{"formula": "La2AuGa3", "sg": "Fmmm, No. 69", "xc": "ML-r2SCAN", "predicted VBM–CBM gap [eV]": 0.00}
{"formula": "K2PuZrPo4", "sg": "P2/m", "xc": "ML-r2SCAN", "predicted VBM–CBM gap [eV]": 0.00}
{"formula": "Ga4Sn5Pt6Au5", "sg": "Pm, No. 6", "xc": "ML-r2SCAN", "predicted VBM–CBM gap [eV]": 0.00}
{"formula": "SrIrIn2", "sg": "Cmcm, No. 63", "xc": "ML-r2SCAN+rVV10", "predicted VBM–CBM gap [eV]": 0.00}
{"formula": "ScW6Ge", "sg": "P4/nmm", "xc": "ML-r2SCAN", "predicted VBM–CBM gap [eV]": 0.00}
{"formula": "NaGaGeS4", "sg": "I-4, No. 82", "xc": "ML-r2SCAN+rVV10", "predicted VBM–CBM gap [eV]": 3.22}
{"formula": "Cs2CuPdF5", "sg": "P4/mmm, No. 123", "xc": "ML-r2SCAN", "predicted VBM–CBM gap [eV]": 0.07}
{"formula": "NdAsS", "sg": "Pnma, No. 62", "xc": "ML-r2SCAN", "remark": "4f levels left out", "predicted VBM–CBM gap [eV]": 0.06}